Estimates, from a fitted model

For each compound: ML-estimated band gap [electron-volts]; ML-estimated mean atomic volume [Å³]; ML-estimated Debye temperature θ_D [K]; ML-estimated enthalpy of formation [eV/atom]
AsTeI: 1.3 32 152 -0.11
Ag2W0.8S0.2O4: 3.1 14.3 175 -1.3
Ga0.87In0.13As0.173Sb0.827: 0.61 28 264 -0.22
CsZrAgSe3: 1.1 28 171 -1.2
Tl2GaAgTe2S: 1.1 28 134 -0.39
Na2.85K0.15H2O: 4.3 14.4 433 -0.9
Ca4Be2MoP6: 1.0 20 415 -0.9
rhombohedral KHoSe2 (R-3m): 3.2 28 237 -2.0
Tl6SCl4: 2.3 30 110 -0.9
CoBiS2I: 1.1 24 178 -0.43
AgNaO10P2S2: 4.1 13.3 342 -1.8
Yb0.53Sc1.47Se3: 1.1 24 259 -1.9
Sr0.1Fe0.9Al2O4: 3.2 9.7 703 -3.0
Ca6FeCo2SbO12: 2.2 12.4 478 -2.6
Ni0.93Mg0.07O: 3.8 9.2 611 -1.4
LiTe0.2InS1.8: 3.0 23 264 -1.1
K9YbRb4Te6S2: 1.9 41 154 -1.3
Gd2GaCoO6: 2.6 11.1 460 -2.8
SnSb0.48Bi1.52Te4: 0.21 33 156 -0.25
Sr2PBiSe5: 1.4 28 190 -1.1
Eu2MgGe2O7: 2.6 14.7 373 -2.7
Amm2 Ag5As(Se2Cl)2: 1.7 23 144 -0.27
Ce8P2S15: 2.2 24 283 -2.1
spinel Mg(ScTe2)2: 1.4 30 207 -1.3